At the ML-r2SCAN shifted to the HSE06 gap level, Sr2Pa2O7 (space group Imma) shows a refractive index in the long-wavelength limit of 1.92. At the ML-r2SCAN shifted to the HSE06 gap level, Na₂KRhF₆ (space group P2₁/c, no. 14) shows a refractive index in the long-wavelength limit of 1.479. According to ML-r2SCAN+rVV10 shifted to the HSE06 gap, Rb₂FeSe₂ (space group Ibam, no. 72) has a refractive index in the long-wavelength limit of 2.07. At the ML-r2SCAN shifted to the HSE06 gap level, SrMg₃ZrN₄ (space group I4₁/a, no. 88) shows a refractive index in the long-wavelength limit of 2.28. According to ML-r2SCAN+rVV10 shifted to the HSE06 gap, ordered Mg₀.₅Zn₀.₅PSe₃ (space group P2₁, no. 4) has a refractive index in the long-wavelength limit of 2.61. At the ML-r2SCAN+rVV10 shifted to the HSE06 gap level, NH4VO2N2H4 (space group P21/c) shows a refractive index in the long-wavelength limit of 1.75. At the ML-r2SCAN+rVV10 shifted to the HSE06 gap level, K₁₂OS₅ (space group P6̄2m, no. 189) shows a refractive index in the long-wavelength limit of 1.79. According to ML-r2SCAN+rVV10 shifted to the HSE06 gap, C₁₄H₁₃Br₃O₄S₂ (space group P1̄, no. 2) has a refractive index in the long-wavelength limit of 1.82. At the ML-r2SCAN shifted to the HSE06 gap level, Cs₂Ga₂O₃F₂ (space group C2/m, no. 12) shows a refractive index in the long-wavelength limit of 1.61. At the ML-r2SCAN shifted to the HSE06 gap level, Ac3GdH4O8 (space group P6/mcc) shows a refractive index in the long-wavelength limit of 1.81. At the ML-r2SCAN shifted to the HSE06 gap with spin–orbit coupling level, Cs3La2AcTe6 (space group C2/m) shows a refractive index in the long-wavelength limit of 2.37. According to ML-r2SCAN shifted to the HSE06 gap, Gd₂MnSe₄ (space group Fd3̄m, no. 227) has a refractive index in the long-wavelength limit of 2.52.